Estimates for ideal, clean interfaces

We ran estimated r2SCAN+rVV10 on a Fe(110)/Ni3S2(10-11) junction and found that its W_sep is 2.98 J/m².